In place of calculations or measurements, all entries below give a machine-learned model's estimate of what the named method would yield. Some random noise has been added.

Modelling the bismuth (0001)/β-gallia-type gallium oxide (100) junction incorporating F at a coverage of 0.83 ML (remark: this method failed a lab check: a work of adhesion's change between two substrates) with ML-predicted r2SCAN+rVV10, one finds that the relaxed separation work is 0.57 J m-2.
Here the Eb for neutral defects (energy cost of separating the pair) for a complex of a Sr substitutional on Zr and a Hf monovacancy in HfZrO₄ (HZO) (Pc, monoclinic, an ordered alloy) is given by ML-predicted hybrid DFT (HSE06) as 0.66 eV.
Entry for the Be-N pair (Be_Zr–N_i) in monoclinic HfZrO4 (Pc, ordered arrangement of the alloy atoms): ML-predicted hybrid DFT (HSE06) binding energy of the complex (neutral defects, positive means attraction) = about 3.5 eV.
System: In at a site normally held by Si where trivanadium silicide meets SiGe (001) (remark: an idealized interface); functional: ML-predicted DFT (r2SCAN); interface segregation energy (referenced to the dopant inside the semiconductor, negative if the best interface site attracts it): about -1.22 eV.
With the ML-predicted DFT (r2SCAN) functional, the segregation energy (best interface site versus semiconductor bulk, negative values favour pile-up) for the HfRu/silicon (001) heterointerface hosting a single Zn interstitial (remark: an idealized interface) works out to -1.78 eV.
Based on ML-predicted DFT (r2SCAN), the interfacial dopant segregation energy for substitutional Ge on the Si site placed at the tantalum digermanide-on-silicon (001) interface (remark: an idealized interface) is estimated at -0.22 eV.
In the case of N on O's site next to interstitial S in bixbyite In2O3 (Ia-3), the binding energy E_b (energy released on pairing) for neutral defects from ML-predicted hybrid DFT (HSE06) is 2.0 eV.
The work of separation (relaxed separated slabs minus the joined interface, per unit area, with the impurity on its preferred side) for Al3Sc (111) on magnesium fluoride (110) with 13.5 atoms/nm² of C where the two meet (remark: this method failed a lab check: a work of adhesion's change between two substrates), according to ML-predicted r2SCAN+rVV10, is 1.1 J m-2.
Q: What is the ML-predicted DFT (r2SCAN) interface segregation energy for C on the Si sublattice in the interfacial region of Gd5Si3/silicon (111) (remark: an idealized interface)? A: -1.1 eV.
For the relaxed separation work of the nickel (111)/Ti-ended titanium aluminum carbide 312 (0001) junction incorporating 10.8 P atoms per square nanometre (remark: not checked against measurements), ML-predicted DFT (r2SCAN) yields 4.09 J m-2.
Based on ML-predicted DFT (r2SCAN), the work of separation (relaxed separated slabs minus the joined interface, per unit area, with the impurity on its preferred side) for a film of silver (111) on TiSi-ended pentatitanium trisilicide (10-11) with 6.6e14 O atoms per square centimetre at the interface (remark: not checked against measurements) is estimated at about 0.7 J m-2.
Within the ML-predicted hybrid DFT (HSE06) approximation, the Eb (positive = bound) for neutral defects for the Ni_Ge–C_i pair in Ge takes the value about 1.5 eV.
With exchange and correlation described by ML-predicted hybrid DFT (HSE06), the binding energy (positive if they attract) (between neutral defects) for the Zn_Si–B_Si pair in beta-trisilicon tetranitride is 1.60 eV.
For reference, the ML-predicted hybrid DFT (HSE06) pair binding energy (isolated defects minus complex) for neutral defects for a complex of As incorporated on the Mg sublattice and interstitial F (As_Mg–F_i) in rock-salt MgO is 4.7 eV.
